{"compound": "hexagonal Mo3W9O8", "space_group": "P6_3/mmc", "method": "ML-DFT (r2SCAN)", "predicted band gap Eg [eV]": 0.00}